formula	symmetry	case	functional	remark	result
Pb(001) on NaTaO3(010) (orthorhombic perovskite structure)	-	-	ML-r2SCAN+rVV10	this method failed a lab check	work of separation 0.3 J/m²
CdF4Pb	R-3, #148	-	ML-PBE0	-	electronic permittivity 2.8
amorphous SiO2/HfO2 with an oxide layer of W, at 10.9×10¹⁴ cations/cm²	-	-	ML-DFT (r2SCAN)	a learned potential made the glass; this method failed a lab check; the HfO2 is largely crystalline	threshold shift -0.22 V
AsC2Zr4 (100)	Cmcm, #63	-	ML-DFT (r2SCAN)	-	work function 3.6 eV
WSSe monolayer (S side down)/TaC (100)	-	-	ML-r2SCAN+rVV10	-	unrelaxed work of separation 0.7 J/m²
amorphous SiO2–HfO2 dielectric stack incorporating a layer of Al–Sn–O with cation fractions of 75% Al and 25% Sn	-	-	ML-DFT (r2SCAN)	a learned potential made the glass; this method failed a lab check; the HfO2 is largely crystalline	threshold shift 0.09 V
film of BaCu2S2 (001) on AlGaAs2 (001) [zincblende (100)]	-	-	ML-r2SCAN+rVV10	this method failed a lab check	work of separation 1.3 J/m²
amorphous HfO2-SiO2-Nb2O5 (molar ratio 67.4:27.4:5.3)	-	-	ML-r2SCAN+rVV10	a learned potential made the glass	formation energy -3.4 eV/atom
Ag6Rb2S3Se	Pm, #6	-	ML-DFT (r2SCAN)	-	static permittivity 13
La2MnO6Re	P21/c, #14	-	ML-r2SCAN and HSE06	-	static permittivity 25
amorphous Sr44As41Ta15 oxynitride with 22% N	-	-	ML-DFT (r2SCAN)	a learned potential made the glass	formation energy -2.3 eV/atom
MnSn2Zn	P4/mmm, #123	-	ML-DFT (r2SCAN)	-	estimated band gap 0.0 eV
In2Li4Mn3Te9 (100)	C2, #5	-	ML-DFT (r2SCAN)	-	work function 5.4 eV
Au2S4SnSr	I222, #23	-	ML-DFT (r2SCAN)	-	mean electron mass 0.4 m_e
Bi2SeS2	C2/m	(40-1) surface, from the bulk band edges	ML-r2SCAN+rVV10	-	ionization energy 5.5 eV
CSbTi4 (100)	C2/c, #15	-	ML-DFT (r2SCAN)	-	work function 3.9 eV